Estimates, from a fitted model

Columns: ML-estimated incompressibility [GPa]; ML-estimated formation enthalpy [eV/atom]; ML-estimated T_m [K]; ML-estimated volume per atom [Å³]
K2Ga2TeSe2Br20 = 11, -0.74, 500, 34
Rb2Ti2Te5 (C2/m, #12) = 21, -1.0, 1100, 33
FeIO = 35, -1.1, 1100, 21
Cs2NiSb2 = 18, -0.48, 950, 37
erbium hafnate (Er2Hf2O7) = 180, -3.9, 2600, 12.9
CaSeO = 59, -2.0, 1300, 19.0
Sr2MgRu2O7 = 160, -2.3, 1700, 12.3
Cd2TiSiO6 = 150, -2.5, 1500, 11.3
Al4Y2O9 = 190, -3.6, 2200, 10.7
PPdI9 = 10, -0.13, 420, 40
Zr0.8Hf0.2 = 90, -0.06, 1900, 23
CoCs2MoO5 (C2/c) = 34, -2.0, 1200, 19.0
ZnCo2S4 = 110, -0.62, 1400, 16.1
Cs2CeP2O8 = 40, -2.9, 1300, 18.0
BP0.04As0.96 = 140, -0.19, 2000, 13.6
Ca2La2InBrO6 = 90, -3.1, 1900, 16.7
Re2Hg2O7 = 150, -1.3, 1300, 13.3
Li6Ta2RhClO9 = 90, -2.5, 1400, 10.6
TbCRh2Au2 = 170, -0.41, 1600, 15.8
Li2PSiO5 = 90, -2.8, 1400, 10.0
Ta0.08Al0.616Ni3.04O0.264 = 200, -0.45, 1500, 11.2
Na3VMo4H2O12 = 100, -2.0, 1300, 11.0
Zr0.96Hf0.04Se0.9 = 110, -1.4, 2100, 20
FeBrO = 33, -1.3, 1000, 18.4
Ge0.55Sn0.45Te (Fm-3m) = 36, -0.25, 850, 29
LaSmCO5 = 110, -3.1, 1900, 13.2
TlHgPS3 = 23, -0.38, 710, 25
SiSnPd3 = 150, -0.64, 1300, 15.8
PrAs5O14 = 70, -1.8, 1200, 13.4
Na9CeSbAs3 = 29, -0.69, 1100, 26
Na3LuPtO5 = 100, -2.1, 1600, 12.0
BaMg(TiO3)2 = 130, -3.3, 1800, 11.7